Machine-learning estimates, not calculations

[ML-r2SCAN+rVV10] Fm-3m LaH2(111) with a P6_3/mmc Zr2InN(0001) overlayer: ideal work of separation (W_sep) = 1.9 J m⁻²
[ML-r2SCAN+rVV10] CuAu(101) on InTaO4(−111) (wolframite structure) (remark: this method failed a lab check: a work of adhesion's change between two substrates): separation work = 1 J m⁻²